Estimated by a model fitted to DFT

1. Sr2Nb5O9(001)/Ti3AlN(100): ML-estimated r²SCAN+rVV10 work of separation 3.06 J/m²